{"compound": "cubic Mn4Be3Te3O12Se", "space_group": "P-43n, #218", "method": "ML-r2SCAN+U", "distance to the next conduction band of its spin [eV]": 0.0}